# Values estimated by a neural network for real and hypothetical materials (not first-principles results)

With ML-DFT-r2SCAN, we obtain for Au2Ga3Al in C2221, orthorhombic a wavelength (dip in reflectance) of 625 nm. With ML-r2SCAN+rVV10, we obtain for SrAuVY3 in P21/m, monoclinic a log moment slope with log volume of 0.7. Calculations on BaZnSi in Pnma, orthorhombic with ML-DFT-r2SCAN yield a resistivity times mean free path of 66 ×10⁻¹⁶ Ω m². Calculations on CaZn2F6 in P-31m, trigonal with ML-r2SCAN+U shifted to the HSE06 gap yield a refractive index at 589 nm (across c) of 1.5. With ML-DFT-r2SCAN, we obtain for Ni3AuC in Pm-3m, cubic a wavelength (dip in reflectance) of 423 nm. Calculations on Sr2IrAgAl4 in Amm2, orthorhombic with ML-DFT-r2SCAN yield a Poisson ratio of 0.24. With ML-HSE06, on the structure from r2SCAN, of the electrons alone, at long wavelengths, we obtain for Ca3NiO4 in R3c a refractive index of 1.9. With ML-DFT-r2SCAN, we obtain for Ca21Al7Ga7Co29 in Cmcm, orthorhombic a states at the Fermi level of 0.46 per eV per atom. With ML-DFT-r2SCAN, we obtain for LaInO2Te in I4mm, tetragonal (temperature: 300 K) a four phonon percent of heat carrying phonons scattering of 13. Calculations on Sr2Ca2HfN2O11 in R-3m with ML-DFT-HSE06 yield a reflectance below the gap of 0.08. Calculations on Hf3V3MgSi2 in P-62m, hexagonal with ML-DFT-r2SCAN yield a least unscreened plasma energy over polarisations of 1.5 eV. With ML-DFT-r2SCAN, we obtain for La4InPd in C2/c, monoclinic a lowest plasma frequency of 1.9 eV. Calculations on CsSrInCl6 in P312, trigonal with ML-r2SCAN+rVV10 yield a predicted least direct gap of 4.5 eV. With ML-DFT-r2SCAN, we obtain for Nb10In3IrRu4 in Imm2, orthorhombic a reflectance (550 nm) of 59 %. Calculations on S3I4Br2 in P1 with ML-r2SCAN+rVV10 shifted to the HSE06 gap yield a refractive index at long wavelengths of 2.6. Calculations on Ho2GeSi in Amm2, orthorhombic with ML-DFT-r2SCAN yield a resistivity times mean free path along worst axis of 46 ×10⁻¹⁶ Ω m².